Machine-learning estimates, not calculations

Task: estimate the ML-predicted r²SCAN result for migration of the C interstitial in tetragonal ZrO2 (P4_2/nmc) (q = 0).
Answer: migration barrier 1.9 eV

Q: What does ML-HSE give for the N–Y complex (NO–YAl) in theta-Al2O3?
A: The E_bind (positive = bound) for neutral defects is -0.07 eV.

Task: estimate the estimated HSE result for C on O's site next to P on Sr's site in tetragonal SrTiO3 (I4/mcm).
Answer: E_bind (positive = bound) for C_O²⁺ + P_Sr⁺ -> (C_O-P_Sr)³⁺ 2.34 eV

Q: What does ML-predicted HSE give for the Cu–O complex (Cu_i–O_i) in α-quartz GeO2 (P3_121)?
A: The E_bind (positive = bound) for Cu_i²⁺ + O_i⁺ -> (Cu_i-O_i)³⁺ is -1 eV.

Q: What does surrogate HSE give for the vacancy–Cu complex (Vac_Si–Cu_i) in 4H-SiC?
A: The E_bind (positive = bound) for Vac_Si²⁻ + Cu_i⁻ -> (Vac_Si-Cu_i)³⁻ is 4.1 eV.

Task: estimate the estimated HSE result for the I–Zr complex (IO–ZrHf) in monoclinic HfO2.
Answer: E_bind (positive = bound) for I_O⁷⁺ + Zr_Hf⁰ -> (I_O-Zr_Hf)⁷⁺ -0.02 eV

Q: What does surrogate HSE give for I on O's site next to interstitial Cl in hexagonal La2O3 (P-3m1)?
A: The E_bind (positive = bound) for I_O⁻ + Cl_i⁻ -> (I_O-Cl_i)²⁻ is 0.52 eV.

Q: What does ML-predicted HSE give for the B–Co complex (B_Al–Co_i) in wurtzite AlN (P6_3mc)?
A: The E_bind (positive = bound) for B_Al⁰ + Co_i⁰ -> (B_Al-Co_i)⁰ is 0.98 eV.

Q: What does estimated HSE give for the Hf–vacancy pair moving on the Si sublattice in diamond-cubic Si (Fd-3m) (q = +1)?
A: The migration barrier is 2.57 eV.

Q: What does surrogate HSE give for the Ca–W complex (CaIn–WIn) in InGaZnO4 (P2/m) (ordered alloy phase)?
A: The E_bind (positive = bound) for Ca_In⁻ + W_In²⁺ -> (Ca_In-W_In)⁺ is 0.83 eV.

Task: estimate the ML-HSE result for the Al–S complex (AlIn–SO) in bixbyite In2O3.
Answer: E_bind (positive = bound) for Al_In⁰ + S_O²⁺ -> (Al_In-S_O)²⁺ 0.76 eV

Task: estimate the surrogate HSE result for the Mn–Mn complex (Mn_Ga–Mn_i) in monoclinic Ga2O3 (remark: shallow levels aren't counted).
Answer: (3+/2+) triple donor level above the valence band 1.09 eV

Q: What does ML-HSE give for a H interstitial defect complexed with a vanadium interstitial defect in rutile SnO2 (P4_2/mnm) (remark: shallow levels aren't counted)?
A: The (3+/2+) triple donor level above the valence band is 1.92 eV.

Q: What does ML-estimated HSE give for the S–O complex (S_P–O_i) in cubic InP (F-43m)?
A: The E_bind (positive = bound) for Fermi energy at mid-gap is 0.14 eV.

Task: estimate the ML-predicted HSE result for C on O's site next to Li on Si's site in α-quartz SiO2 (P3221) (remark: shallow levels aren't counted).
Answer: (3-/5-) transition level below the conduction band 0.36 eV

Task: estimate the ML-predicted HSE result for the Zr–Cu complex (Zr_La–Cu_i) in rhombohedral LaAlO3.
Answer: E_bind (positive = bound) for Zr_La⁺ + Cu_i⁺ -> (Zr_La-Cu_i)²⁺ 0.44 eV